Surrogate-model predictions

compound & symmetry & case & method & result \\
\hline
2H-aluminum nitride & - & indium on the aluminum site paired with manganese on the aluminum site (In$_\text{Al}$–Mn$_\text{Al}$) & ML-predicted DFT-HSE06 & binding energy for (In$_\text{Al}$–Mn$_\text{Al}$)[0] formed from In$_\text{Al}$[0] + Mn$_\text{Al}$[0] (positive means attraction) 0.07 eV \\
diamond cubic Si & Fd-3m & interstitial Fe next to interstitial H & ML-estimated DFT-HSE06 & binding energy for (Fe$_\text{i}$–H$_\text{i}$)[0] formed from Fe$_\text{i}$[+] + H$_\text{i}$[-] (positive means attraction) 1.53 eV \\
α-quartz silica & - & interstitial sodium paired with the oxygen self-interstitial (Na$_\text{i}$–O$_\text{i}$) & ML-estimated DFT-HSE06 & binding energy for E$_{F}$ at midgap (positive means attraction) 1.99 eV \\
rutile GeO2 & P42/mnm & Sr on Ge's site next to Zn on Ge's site & ML-predicted DFT-HSE06 & binding energy for E$_{F}$ at midgap (positive means attraction) -0.36 eV \\
monoclinic ZrO2 & P21/c & Sr on Zr's site next to a vacancy of Zr & ML-DFT-HSE06 & binding energy for (Sr$_\text{Zr}$–V$_\text{Zr}$)[6-] formed from Sr$_\text{Zr}$[2-] + V$_\text{Zr}$[4-] (positive means attraction) -0.84 eV \\
baddeleyite-type hafnium oxide & - & zirconium on the hafnium site paired with interstitial potassium (Zr$_\text{Hf}$–K$_\text{i}$) & ML-predicted DFT-HSE06 & binding energy for (Zr$_\text{Hf}$–K$_\text{i}$)[-] formed from Zr$_\text{Hf}$[0] + K$_\text{i}$[-] (positive means attraction) 0.38 eV \\
3C-silicon carbide & F$\bar{4}$3m & aluminum on the silicon site paired with beryllium on the silicon site (Al$_\text{Si}$–Be$_\text{Si}$) & ML-estimated DFT-HSE06 & binding energy for (Al$_\text{Si}$–Be$_\text{Si}$)[0] formed from Al$_\text{Si}$[0] + Be$_\text{Si}$[0] (positive means attraction) 0.19 eV \\
bixbyite indium oxide & - & fluorine on the oxygen site paired with yttrium on the indium site (F$_\text{O}$–Y$_\text{In}$) & ML-estimated DFT-HSE06 & binding energy for (F$_\text{O}$–Y$_\text{In}$)[+] formed from F$_\text{O}$[+] + Y$_\text{In}$[0] (positive means attraction) 0.1 eV \\
wurtzite gallium nitride & - & silver on the gallium site paired with nickel on the gallium site (Ag$_\text{Ga}$–Ni$_\text{Ga}$) & surrogate DFT-HSE06 & binding energy for (Ag$_\text{Ga}$–Ni$_\text{Ga}$)[-] formed from Ag$_\text{Ga}$[-] + Ni$_\text{Ga}$[0] (positive means attraction) 0.5 eV \\
α-alumina & - & lanthanum on the aluminum site paired with tin on the aluminum site (La$_\text{Al}$–Sn$_\text{Al}$) & estimated DFT-HSE06 & binding energy for (La$_\text{Al}$–Sn$_\text{Al}$)[+] formed from La$_\text{Al}$[0] + Sn$_\text{Al}$[+] (positive means attraction) 0.23 eV \\
InGaZnO4 & P2/m & K on Zn's site next to Na on In's site, an ordered alloy & estimated DFT-HSE06 & binding energy for E$_{F}$ at midgap (positive means attraction) -0.41 eV \\
hexagonal La2O3 & P-3m1 & Ag on La's site next to Ge on La's site & ML-predicted DFT-HSE06 & binding energy for (Ag$_\text{La}$–Ge$_\text{La}$)[5-] formed from Ag$_\text{La}$[2-] + Ge$_\text{La}$[3-] (positive means attraction) -0.29 eV \\